Estimates for ideal, clean interfaces

P43212 Y2Ge2O7(001) on R-3m SrZrN2(10-14) by surrogate r2SCAN+rVV10 -> interface separation energy 1.27 J/m2
Mo3Si (100) (Pm-3n)/Sr3SiO (010) (Pnma) interface by surrogate r2SCAN+rVV10 (remark: this method failed a lab check: work of separation) -> interface separation energy 2.02 J/m2
PdSe2 (001) (Pbca)/Cu2O (110) (Pn-3m) interface by surrogate r2SCAN+rVV10 -> interface separation energy 1.04 J/m2
Pm-3m LiTl(110) on P-3m1 Ho2O2Se(0001) by surrogate r2SCAN+rVV10 (remark: this method failed a lab check: work of separation) -> interface separation energy 0.85 J/m2
NiAl (110) (Pm-3m)/Ni3Sn4 (100) (C2/m) interface by surrogate r2SCAN+rVV10 -> interface separation energy 2.7 J/m2
Fm-3m CoSi2(111) on Pm-3m MgPd(100) by surrogate r2SCAN+rVV10 -> interface separation energy 3.45 J/m2
ZrS (001) (P4/nmm)/InPO4 (011) (Cmcm) interface by surrogate r2SCAN+rVV10 (remark: this method failed a lab check: work of separation) -> interface separation energy 1.64 J/m2
P42/mnm CoGa3(001) on Cmcm InBr(010) by surrogate r2SCAN+rVV10 (remark: this method failed a lab check: work of separation) -> interface separation energy 1.2 J/m2
P63/mmc Lu(0001) on F-43m GaN(110) by surrogate r2SCAN+rVV10 (remark: this method failed a lab check: work of separation) -> interface separation energy 3.32 J/m2
litharge-structured PbO (001)/Au (001) interface by surrogate r2SCAN+rVV10 (remark: this method failed a lab check: a work of adhesion's change between two substrates) -> work of interfacial separation per unit area 0.93 J/m2
AuSn (0001) (P63/mmc)/CaZn2As2 (10-11) (P-3m1) interface by surrogate r2SCAN+rVV10 (remark: this method failed a lab check: work of separation) -> interface separation energy 1.33 J/m2
Co (110) (Fm-3m)/Ti5Te4 (100) (I4/m) interface by surrogate r2SCAN+rVV10 -> interface separation energy 2.27 J/m2
In (101) (I4/mmm)/BaNbO3 (100) (Pm-3m) interface by surrogate r2SCAN+rVV10 -> interface separation energy 1.07 J/m2
P-31m SrSb2O6(10-12) on I4/mmm Sr2ZnN2(001) by surrogate r2SCAN+rVV10 -> interface separation energy 1.37 J/m2
LaCuOS (102) (P4/nmm)/BiOCl (001) (P4/nmm) interface by surrogate r2SCAN+rVV10 -> interface separation energy 0.6 J/m2
FePt (100) (P4/mmm)/TiRe (110) (Pm-3m) interface by surrogate r2SCAN+rVV10 -> interface separation energy 4.73 J/m2